Calculated results with some random noise added

According to approximate hybrid DFT (HSE06), a complex of an yttrium dopant on a hafnium site and a lithium interstitial in monoclinic hafnia (remark: some electrons of Y_Hf–Li_i(-2) may be the host's own) has a (0/2-) charge transition level above the VBM of 5.62 eV.